# A fitted model's guesses for possibly hypothetical materials

ML-r2SCAN+U run on NaFe4CrO8 [Fdd2] finished: conduction-band effective mass = 6.8 m_0
ML-r2SCAN+rVV10 run on C14H18Br4O2 [P-1] finished: conduction-band effective mass = 4.6 m_0
ML-r2SCAN+rVV10 run on C11H11Cl2N3Te3 [P-1] finished: conduction-band effective mass = 2.76 m_0
ML-r2SCAN run on Fe4LiNa3O12 [#15] finished: conduction-band effective mass = 4.0 m_0
ML-r2SCAN run on Li2RaMg(AsO4)2 [P-3] finished: conduction-band effective mass = 0.46 m_0
ML-r2SCAN run on Cu2K2S4Th [#12] finished: conduction-band effective mass = 0.84 m_0
ML-r2SCAN run on Au2Sc2SiSn [#160] finished: conduction-band effective mass = 0.66 m_0
ML-r2SCAN+rVV10 run on C6H2Ag2V2O4 [P43] finished: conduction-band effective mass = 6.7 m_0
ML-r2SCAN run on CuInS5Zn3 [#1] finished: conduction-band effective mass = 0.187 m_0
ML-r2SCAN+rVV10 run on I10Mg2Rb4Zn [#139] finished: conduction-band effective mass = 0.42 m_0
ML-r2SCAN+rVV10 run on TiTa2O7 [Cm] finished: conduction-band effective mass = 1.16 m_0
ML-r2SCAN+rVV10 run on Ra3Se4Sn [#65] finished: conduction-band effective mass = 0.41 m_0
ML-r2SCAN+U+rVV10 run on In4Ti3Br12 [Cm] finished: conduction-band effective mass = 11.3 m_0
ML-r2SCAN run on Na2Hg2PoO6 [C2/m] finished: conduction-band effective mass = 0.54 m_0
ML-r2SCAN+rVV10 run on Ca2YLiSe4 [P2/m] finished: conduction-band effective mass = 0.45 m_0
ML-r2SCAN+rVV10 run on C8Cl2Cu2F6N4 [#14] finished: conduction-band effective mass = 12.6 m_0
ML-r2SCAN run on CO12Tl4U3 [#229] finished: conduction-band effective mass = 11.3 m_0
ML-r2SCAN+rVV10 run on GdScS2I2 [Pmm2] finished: conduction-band effective mass = 2.8 m_0
ML-r2SCAN run on CaGe2O5 [#15] finished: conduction-band effective mass = 0.37 m_0
ML-r2SCAN+U run on Ca2MnCr2O6 [C2/m] finished: conduction-band effective mass = 3.1 m_0
ML-r2SCAN run on K4O4Po [#2] finished: conduction-band effective mass = 4.6 m_0
ML-r2SCAN run on N2SnSr [#122] finished: conduction-band effective mass = 0.230 m_0
ML-r2SCAN+rVV10 run on C9ClF18N [#4] finished: conduction-band effective mass = 5.9 m_0
ML-r2SCAN run on CsTl2F3 [Immm] finished: conduction-band effective mass = 0.55 m_0
ML-r2SCAN+rVV10 run on PbRb4Se6Sn [#1] finished: conduction-band effective mass = 1.09 m_0
ML-r2SCAN+rVV10 run on C6H12O2N2 [#2] finished: conduction-band effective mass = 3.6 m_0
ML-r2SCAN+U run on Ca2FeMo3O12 [#15] finished: conduction-band effective mass = 5.4 m_0
ML-r2SCAN+rVV10 run on Cs2RbSeTe3V [#31] finished: conduction-band effective mass = 2.57 m_0
ML-r2SCAN run on BiF5Mg [#71] finished: conduction-band effective mass = 0.85 m_0
ML-r2SCAN+U run on Ca4ZnO5 [C2/m] finished: conduction-band effective mass = 0.43 m_0
ML-r2SCAN+rVV10 run on LuO4Tm [#10] finished: conduction-band effective mass = 1.37 m_0
ML-r2SCAN+U run on NiMg2Co3O8 [R3m] finished: conduction-band effective mass = 2.71 m_0